Approximate values from a learned model for real and hypothetical materials (not calculations).

Within ML-r²SCAN+rVV10 with HSE06 band edges, monoclinic LuNbO4 (010) on cubic Y2O3 (110) is found to have a valence band offset Ev(LuNbO4) − Ev(Y2O3) of -0.70 eV.

Pnma YScO3(100) on Pnma MoO3(100) was studied in ML-r²SCAN+rVV10 with HSE06 band edges, where its valence band offset Ev(YScO3) − Ev(MoO3) equals 1.95 eV.

Within ML-r²SCAN+rVV10 with HSE06 band edges, cubic ZnSe (110) on cubic ZnAl2S4 (110) is found to have a valence band offset Ev(ZnSe) − Ev(ZnAl2S4) of 1.13 eV.

Within ML-r²SCAN+rVV10 with HSE06 band edges, cubic ZnS (110) on tetragonal MgF2 (100) is found to have a valence band offset Ev(ZnS) − Ev(MgF2) of 5.04 eV.

Within ML-r²SCAN+rVV10 with HSE06 band edges, rhombohedral MgTiO3 (01-12) on tetragonal AgGaTe2 (101) is found to have a valence band offset Ev(MgTiO3) − Ev(AgGaTe2) of -3.12 eV.

P4/nmm BiOBr(001) on P4/nmm LaCuOS(102), fit 2 was studied in ML-r²SCAN+rVV10 with HSE06 band edges, where its valence band offset Ev(BiOBr) − Ev(LaCuOS) equals -2.77 eV.

orthorhombic SrN6 (011) on tetragonal SnO2 (100) was studied in ML-r²SCAN+rVV10 with HSE06 band edges, where its valence band offset Ev(SrN6) − Ev(SnO2) equals 1.32 eV.

Within ML-r²SCAN+rVV10 with HSE06 band edges, rhombohedral GeSb2Te4 (0001) on rhombohedral GeTe (11-20) is found to have a valence band offset Ev(GeSb2Te4) − Ev(GeTe) of 0.00 eV.